LaMoO4Cl (space group Pc) / ML-r²SCAN / longitudinal sound speed: 4.9 km/s
Ba7Li6Sc3Tl3Rh3 (space group F-43m) / ML-r²SCAN / longitudinal sound speed: 2.8 km/s
MgTi2ZnAs4 (space group P1) / ML-r²SCAN / longitudinal sound speed: 5.0 km/s
La2Ni3CuGe4 (space group P-62m) / ML-r²SCAN / longitudinal sound speed: 4.9 km/s
Sc8Ru2Au (space group Imm2) / ML-r²SCAN / longitudinal sound speed: 4.7 km/s
TiFe3Ni6Sb2 (space group P4/mmm) / ML-r²SCAN / longitudinal sound speed: 5.2 km/s
Zr3ZnTe (space group P21/m) / ML-r²SCAN+rVV10 / longitudinal sound speed: 4.8 km/s
Ge3SO3 (space group C2/m) / ML-r²SCAN+rVV10 / longitudinal sound speed: 3.7 km/s
Zr6Be5Cu10B12 (space group Cmcm) / ML-r²SCAN / longitudinal sound speed: 7.7 km/s
Rb4PdPtAs2 (space group C2/m) / ML-r²SCAN / longitudinal sound speed: 2.7 km/s
ScTaIr2 (space group P4/mmm) / ML-r²SCAN / longitudinal sound speed: 4.6 km/s
NdSc2O4 (space group I41/a) / ML-r²SCAN / longitudinal sound speed: 6.7 km/s
Ta6IrCo (space group Pm-3) / ML-r²SCAN / longitudinal sound speed: 4.9 km/s
Sr2InFeP4Ir2 (space group I-4m2) / ML-r²SCAN / longitudinal sound speed: 4.4 km/s
Ba3FeAs4 (space group Immm) / ML-r²SCAN+rVV10 / longitudinal sound speed: 3.7 km/s
Sr6NbO8 (space group Fm-3m) / ML-r²SCAN / longitudinal sound speed: 5.9 km/s